{"formula": "U₃Tl₃CuS₈", "sg": "R-3m", "xc": "ML-r²SCAN+rVV10", "predicted least direct gap [eV]": 0.37}